# Properties predicted by machine learning for known or invented materials (not first-principles results)

ML-r2SCAN+rVV10 predicts that Pd(001) on Mo-ended MoB2(0001) (rhombohedral MoB2 structure) (remark: this method failed a lab check) has a work of separation of 5.2 J/m2.

ML-r2SCAN+rVV10 predicts that an Al(111) coating on MoB(112) (remark: this method failed a lab check) has a work of separation of 3.1 J/m2.